| Compound | Symmetry | Theory | ω_p [eV] |
|---|---|---|---|
| Zn₄PtY | Cmcm | ML-DFT (r2SCAN) | 4.73 |
| In4Ag5 | C2/m | ML-DFT (r2SCAN) | 6.89 |
| VIr₂O₇ | P2/c | ML-r2SCAN+rVV10 | 1.76 |
| Cu₆Fe₂Al₁₆TiLa₃ | P2₁/c | ML-DFT (r2SCAN) | 2.21 |
| TiAsTe | Immm | ML-DFT (r2SCAN) | 1.30 |
| AlIr₂Rh₂NiHf₃ | Amm2 | ML-DFT (r2SCAN) | 3.18 |
| RhNi₃Y₂P₄ | P-4m2 | ML-DFT (r2SCAN) | 3.40 |
| Eu2NiAl4Si2 | I4/mmm | ML-DFT (r2SCAN) | 2.17 |
| Ir₃Rh₂Co₂ | C2/m | ML-DFT (r2SCAN) | 4.20 |
| Ni6ZnFe5 | P-6 | ML-DFT (r2SCAN) | 5.78 |
| SnRh₆V₅ | Immm | ML-DFT (r2SCAN) | 2.31 |
| Sn₂Gd | Fmm2 | ML-DFT (r2SCAN) | 3.67 |